Surrogate-model predictions

compound & space group & case & method & result \\
\hline
InGaZnO$_4$ & P2/m & hafnium–yttrium complex ($\mathrm{Hf_{Ga}}$–$\mathrm{Y_{In}}$), an ordered alloy & ML-HSE & binding energy (positive if they attract) (Hf_Ga(+1) + Y_In(0) → Hf_Ga–Y_In(+1)) 0.13 eV \\
beta-Ga2O3 & C2/m & F on O's site next to Zr on Ga's site & ML-estimated HSE & binding energy (positive if they attract) (Fermi level at mid-gap) -0.62 eV \\